Estimated by a model fitted to DFT

According to estimated r2SCAN, O(As) diffusing via V(As) with charge 0 in GaAs (zinc-blende) has a migration barrier of 2.58 eV.
At the ML-r2SCAN level, interstitial Mn atoms, q = +1 in Hf0.5Zr0.5O2 in hafnia's polar orthorhombic form, with Hf and Zr in alternate (001) planes shows an activation energy for migration of 2.09 eV.